The ML-estimated band gap E_g of As1 F10 Nb1 is 5.57 eV (room temperature).

Subject: Ba1 Co1 Gd1 O4 ML-estimated volume per atom
Hi, the value is 13.98 Å^3.

The ML-estimated elastic constant C11 of Al1 Mg1 is of order 79 GPa.

The ML-estimated Debye characteristic temperature of YNi₀.₉Ga₄.₁ equals 333 K.

Just to confirm, the room-temperature ML-estimated Debye temperature Θ_D of La6 Mn1 Sb15 is 173 K.

As discussed, the ML-estimated melting temperature T_m of Br1 Ho1 O1 is 1635 K.